Q: What does ML-r2SCAN, quasi-harmonic to first order give for monoclinic TiNb7C12 (titanium niobium carbide) (Pm)?
A: The r²SCAN orientation-averaged coefficient of linear thermal expansion at 300 K is 6 ×10⁻⁶ K⁻¹.

Task: estimate the ML-r2SCAN, quasi-harmonic to first order result for orthorhombic CaAlO(BO3) (Pnma).
Answer: r²SCAN orientation-averaged coefficient of linear thermal expansion at 300 K 8 ×10⁻⁶ K⁻¹

Task: estimate the ML-r2SCAN+U result for MgCdTi2O6 (R3).
Answer: average linear thermal expansion coefficient at 300 K 8 ×10⁻⁶ K⁻¹

Q: What does ML-r2SCAN+rVV10, quasi-harmonic to first order give for Li2C2 (Immm)?
A: The r²SCAN orientation-averaged coefficient of linear thermal expansion at 300 K is 27 ×10⁻⁶ K⁻¹.

Task: estimate the ML-r2SCAN+rVV10, quasi-harmonic to first order result for rhombohedral Dy3WO6(BO3) (R32).
Answer: r²SCAN orientation-averaged coefficient of linear thermal expansion at 300 K 7 ×10⁻⁶ K⁻¹

Q: What does ML-r2SCAN, quasi-harmonic to first order give for trigonal ZnGeMoO6 (P312)?
A: The r²SCAN orientation-averaged coefficient of linear thermal expansion at 300 K is 11 ×10⁻⁶ K⁻¹.

Task: estimate the ML-r2SCAN, quasi-harmonic to first order result for monoclinic Mg2ZrAlZn4Co4 (C2/m).
Answer: r²SCAN orientation-averaged coefficient of linear thermal expansion at 300 K 13 ×10⁻⁶ K⁻¹

Q: What does ML-r2SCAN give for orthorhombic intermetallic HfMoGa (Pnma)?
A: The average linear thermal expansion coefficient at 300 K is 7 ×10⁻⁶ K⁻¹.

Q: What does ML-r2SCAN, quasi-harmonic to first order give for Pb3GeO5 (P21)?
A: The r²SCAN orientation-averaged coefficient of linear thermal expansion at 300 K is 11 ×10⁻⁶ K⁻¹.

Task: estimate the ML-r2SCAN, quasi-harmonic to first order result for Ta3BiAu2O12 (P-1).
Answer: r²SCAN orientation-averaged coefficient of linear thermal expansion at 300 K 5 ×10⁻⁶ K⁻¹

Q: What does ML-r2SCAN, quasi-harmonic to first order give for tetragonal La2ZrAs3 (lanthanum zirconium arsenide) (I4/mmm)?
A: The r²SCAN orientation-averaged coefficient of linear thermal expansion at 300 K is 10 ×10⁻⁶ K⁻¹.

Task: estimate the ML-r2SCAN+rVV10, quasi-harmonic to first order result for ScSiTe4As2 (R-3m).
Answer: r²SCAN orientation-averaged coefficient of linear thermal expansion at 300 K 18 ×10⁻⁶ K⁻¹

Q: What does ML-r2SCAN, quasi-harmonic to first order give for orthorhombic Ti5ZnB3N2 (Cmcm)?
A: The r²SCAN orientation-averaged coefficient of linear thermal expansion at 300 K is 7 ×10⁻⁶ K⁻¹.

Task: estimate the ML-r2SCAN, quasi-harmonic to first order result for monoclinic C6H9N3O5S (Cc).
Answer: r²SCAN orientation-averaged coefficient of linear thermal expansion at 300 K 21 ×10⁻⁶ K⁻¹

Q: What does ML-r2SCAN, quasi-harmonic to first order give for tetragonal intermetallic Pd3Cu13 (P4/mmm)?
A: The r²SCAN orientation-averaged coefficient of linear thermal expansion at 300 K is 14 ×10⁻⁶ K⁻¹.

Q: What does ML-r2SCAN, quasi-harmonic to first order give for monoclinic intermetallic LaPd2In (C2/m)?
A: The r²SCAN orientation-averaged coefficient of linear thermal expansion at 300 K is 14 ×10⁻⁶ K⁻¹.